ML-r²SCAN with HSE06 band edges gives the interface between V5Si3 and GaAs(100) (remark: this method failed a lab check) an electron barrier of 0.63 eV.
ML-r²SCAN with HSE06 band edges predicts that CoSn2 on ZnO(10-10) (remark: this method failed a lab check) has an electron barrier of -0.02 eV.
ML-r²SCAN with HSE06 band edges predicts that the interface between Mo2S3 and diamond(100) (remark: this method failed a lab check) has an electron barrier of 3.91 eV.
ML-r²SCAN with HSE06 band edges predicts that the interface between VB2 and Ga2AsSb(001) (remark: this method failed a lab check) has an electron barrier of 0.09 eV.